Estimates, from a fitted model

Columns: ML-estimated band gap [eV]; ML-estimated electronic dielectric constant; ML-estimated bulk modulus [GPa]
ordered CsGeI₀.₅Cl₂.₅ | 2.92 3.99 13.2
Ge₀.₂Si₀.₈O₂ | 7.33 2.45 45.6
EuB₂S₃.₈O₀.₂ | 2.38 5.0 42.8
Sm1.4Nd0.6SnS5 | 1.45 8.5 81
TlAgS₀.₂₅O₀.₇₅ | 1.24 8.1 30.4
K₂Mg₂Te₃O₁₂ | 3.44 3.10 89
Li₂SrSi₀.₂Ge₀.₈S₄ | 3.75 4.57 44.7
K₃Sm₀.₉₉La₀.₀₁P₂S₈ | 3.05 4.17 20.6
Ca2IN | 2.86 4.89 58
Cd2Cl2O | 3.54 3.57 41.4
Bi₁₂.₈₇Sb₀.₁₃S₁₇Br₃ | 1.21 11.8 33.9
RbPbI₀.₉Br₂.₁ | 2.34 4.38 14.9
Ba₀.₃Zn₀.₇O | 3.69 3.86 111
Ni₀.₇Ba₀.₃O | 1.89 4.52 89
Pt₀.₀₄Zn₀.₉₆Se | 2.44 6.2 64
Ba₈Re₂Te₃O₂₄ | 2.42 4.08 84
Sr₀.₈₈La₀.₁₂FeO₂.₈₃₃ | 1.44 7.1 148
Ba₀.₀₂Mg₀.₉₈SiN₂ | 5.50 4.05 182
Nd₀.₀₈Lu₁.₉₂Cu₂O₅ | 2.30 4.27 134
CoPSe (cobalt phosphoselenide) | 0.43 18.6 148
Zn0.02Co0.98BiO3 | 1.76 6.4 88
Fe₃W₂Br₃O₉ | 1.93 4.40 39.3
Ti₀.₈Si₀.₂O₂ | 3.25 4.93 183
Ta3Cu2S6O | 0.79 12.9 88